Calculated results with some random noise added

- sapphire (Al2O3), pair made of an aluminum monovacancy and a calcium-on-aluminum substitution: approximate HSE06 (remark: Ca_Al–v_Al(0) can rearrange into a lower defect; Ca_Al–v_Al can rearrange into a lower defect; v_Al can rearrange into a lower defect) pair binding energy (neutral defects, > 0 is attractive) 1.59 eV
- ferroelectric orthorhombic HfO2, pair made of a fluorine-on-oxygen substitution and an aluminum-on-hafnium substitution: approximate HSE06 (remark: the host may rearrange around Al_Hf–F_O(+2); the host may rearrange around Al_Hf(+1)) pair binding energy (Al_{Hf}^• + F_{O}^• → (Al_{Hf}-F_{O})^••, > 0 is attractive) 0.03 eV